# Output of a DFT surrogate for possibly hypothetical materials (not simulated directly)

When melt-quenched amorphous (MgO)₀.₄₄₆(Nb₂O₅)₀.₂₀₅(TiO₂)₀.₃₄₉ is calculated with ML-r2SCAN with HSE06's shift (remark: a learned potential made the glass; this method failed a lab check), the estimated Tauc gap is 4.3 eV.
We ran ML-r2SCAN with HSE06's shift on amorphous Hf61Zr22Si11Al6 oxide (remark: a learned potential made the glass; this method failed a lab check) and found that its estimated Tauc gap is 5.4 eV.